Surrogate-model predictions

cubic LaH2 (111)/tetragonal ZrH2 (112) stack | ML-estimated r2SCAN+rVV10 | interfacial work of separation: 1.7 J m⁻²
hexagonal Zr5Si3 (10-10)/monoclinic Cu2GeSe3 (010) stack | ML-estimated r2SCAN+rVV10 (remark: this method failed a lab check: work of separation) | interfacial work of separation: 2.8 J m⁻²